Output of a DFT surrogate for materials that may not exist (not calculations):

According to ML-r²SCAN, BaCa6Cu4Ag4Sn (P2/m) has a volume of 25.0 Å³ per atom.
According to ML-r2SCAN+rVV10 with HSE06 band edges, H in an interstitial position in monoclinic Zn4(P2S6)3 (#12) (in the growth that favours it most) (remark: further charges may be stable) has a formation energy with Fermi level at valence band top (charge +1) of -0.08 eV.